# Properties predicted by machine learning for known or invented materials

Crystal & Space group & System & Method & Tensile surface stress averaged over directions [N/m] \\
\hline
Zr$_{5}$Se$_{4}$ & I4/m & (100) surface & ML-r²SCAN & -0.16 \\